Crystal & Space group & System & Method & Remark & Defect formation energy of the +1 charge state for E_F at the valence band edge [eV] \\
\hline
hexagonal zinc sulphide (ZnS) & P63mc, hexagonal & point defect H_i, under the most favorable growth conditions for the defect & ML-r2SCAN+rVV10 with HSE06 band edges & further charges may be stable & 0.48 \\
orthorhombic Sr2AlSbO5 & Pca21, orthorhombic & point defect Sb_i, under the most favorable growth conditions for the defect & ML-r2SCAN with HSE06 band edges & further charges may be stable & 1.46 \\
Sr5Ta2N7 & P-1 & interstitial H, in the growth that favours it most & ML-r2SCAN with HSE06 band edges & further charges may be stable & -0.71 \\
β-lanthanum disulfide & - & point defect Cl_S, under the most favorable growth conditions for the defect & ML-r2SCAN with HSE06 band edges & further charges may be stable & -0.15 \\
tetragonal SnGeO4 & I41md, tetragonal & point defect H_i, under the most favorable growth conditions for the defect & ML-r2SCAN with HSE06 band edges & further charges may be stable & -1.85 \\
tetragonal zinc tin phosphide (ZnSnP2) & I-42d, tetragonal & point defect Pt_Sn, under the most favorable growth conditions for the defect & ML-r2SCAN with HSE06 band edges & further charges may be stable & 2.38 \\
cubic rubidium hexachloroplatinate (Rb2PtCl6) & Fm-3m, cubic & point defect S_Cl, under the most favorable growth conditions for the defect & ML-r2SCAN+rVV10 with HSE06 band edges & further charges may be stable & 0.82 \\
monoclinic Mg2ZnTe3 & Cc, monoclinic & point defect H_i, under the most favorable growth conditions for the defect & ML-r2SCAN+rVV10 with HSE06 band edges & further charges may be stable & 0.86 \\